Neural-network predictions for possibly hypothetical materials (not first-principles results).

Within ML-r²SCAN, the (1 1 0) BaGeO3 surface (C2/c) (from the bulk band edges) is found to have an E_vac − E_VBM of 6.16 eV.
Within ML-HSE06, the (010) surface of Pu2Np4VBO16 (Cmmm) (from the bulk band edges) is found to have an E_vac − E_VBM of 6.39 eV.
The (10-1) surface of KMnS2 (P-1) (from the bulk band edges) was studied in ML-r2SCAN+rVV10, where its E_vac − E_VBM equals 4.18 eV.
Within ML-HSE06, the (1 1 0) K4Ca3Mo3S2O11 surface (C2/m) (from the bulk band edges) is found to have an E_vac − E_VBM of 3.84 eV.
Within ML-HSE06, the (100) surface of Bi3TaO7 (P-1) (from the bulk band edges) is found to have an E_vac − E_VBM of 5.34 eV.
Within ML-HSE06, the (1 0 0) MgSc2S4 surface (C2/m) (from the bulk band edges) is found to have an E_vac − E_VBM of 6.43 eV.
the (1 0 0) Mg2AlSbO6 surface (Fm-3m) (from the bulk band edges) was studied in ML-HSE06, where its E_vac − E_VBM equals 7.43 eV.
the (10-14) KGdS2 surface (R-3m) (from the bulk band edges) was studied in ML-r2SCAN+rVV10, where its E_vac − E_VBM equals 5.10 eV.
Within ML-r²SCAN, the (0 0 1) SrGeF6 surface (P-1) (from the bulk band edges) is found to have an E_vac − E_VBM of 9.74 eV.
Within ML-r2SCAN+U, the (0001) surface of Ba2MnLa6O12 (R-3) (from the bulk band edges) is found to have an E_vac − E_VBM of 2.86 eV.
Within ML-r2SCAN+U, the (01-13) surface of Ni7MnO16 (P-3m1) (from the bulk band edges) is found to have an E_vac − E_VBM of 7.53 eV.
Within ML-r2SCAN+rVV10, the (10-17) LuBiSe3 surface (R3m) (from the bulk band edges) is found to have an E_vac − E_VBM of 5.47 eV.
the (1 0 0) Y2HgS4 surface (Pnma) (from the bulk band edges) was studied in ML-HSE06, where its E_vac − E_VBM equals 6.96 eV.
Within ML-r2SCAN+rVV10, the (0 0 1) AgCd2AlSe4 surface (I-42m) (from the bulk band edges) is found to have an E_vac − E_VBM of 5.66 eV.
The (111) surface of Rb2CoF6 (Fm-3m) (from the bulk band edges) was studied in ML-r2SCAN+U, where its E_vac − E_VBM equals 8.00 eV.
Within ML-r²SCAN, the (11-20) Al2F7 surface (R3m) (from the bulk band edges) is found to have an E_vac − E_VBM of 11.29 eV.
Within ML-HSE06, the (1 0 2) Tb3NbO7 surface (P-1) (from the bulk band edges) (remark: 4f levels left out) is found to have an E_vac − E_VBM of 7.30 eV.
the (1 0 1) Sr3Ti2O5Cl4 surface (I4/mmm) (from the bulk band edges) was studied in ML-r²SCAN, where its E_vac − E_VBM equals 6.23 eV.
The (10-10) surface of MnGa3AsS4 (P63/mmc) (from the bulk band edges) was studied in ML-HSE06, where its E_vac − E_VBM equals 5.84 eV.
Within ML-r²SCAN, the (1 0 0) Ti3N4 surface (Pnma) (from the bulk band edges) is found to have an E_vac − E_VBM of 5.58 eV.
Within ML-r²SCAN, the (2 1 1) Te2Sn surface (Fm-3m) (from the bulk band edges) is found to have an E_vac − E_VBM of 5.14 eV.
Within ML-HSE06, the (10-1) surface of Ba2VS4 (P21/m) (from the bulk band edges) is found to have an E_vac − E_VBM of 4.01 eV.
the (0 0 1) FeNb2O4 surface (Pbcm) (from the bulk band edges) was studied in ML-HSE06, where its E_vac − E_VBM equals 4.37 eV.
The (110) surface of Ca4Ga2Sb2WO15 (Fm-3m) (from the bulk band edges) was studied in ML-r²SCAN, where its E_vac − E_VBM equals 6.28 eV.
the (1 1 1) La2AgAuO6 surface (P2/c) (from the bulk band edges) was studied in ML-r²SCAN, where its E_vac − E_VBM equals 5.89 eV.
Within ML-r²SCAN, the (0 1 0) Be2PN3 surface (Cc) (from the bulk band edges) is found to have an E_vac − E_VBM of 6.85 eV.
Within ML-r²SCAN, the (1 0 2) Gd3SnO7 surface (P-1) (from the bulk band edges) is found to have an E_vac − E_VBM of 5.98 eV.
Within ML-r²SCAN, the (11-20) CsSbF6 surface (R-3) (from the bulk band edges) is found to have an E_vac − E_VBM of 10.20 eV.
Within ML-r2SCAN+rVV10, the (0 1 0) Ba2SnS4 surface (Pnma) (from the bulk band edges) is found to have an E_vac − E_VBM of 5.96 eV.
the (0 1 1) BaLaLiTe2S surface (Cmcm) (from the bulk band edges) was studied in ML-HSE06, where its E_vac − E_VBM equals 5.69 eV.
Within ML-HSE06, the (1 1 0) Cd3MoN4 surface (Pmn21) (from the bulk band edges) is found to have an E_vac − E_VBM of 5.32 eV.
Within ML-r²SCAN, the (1 0 0) Rb5UO6 surface (C2/m) (from the bulk band edges) is found to have an E_vac − E_VBM of 2.70 eV.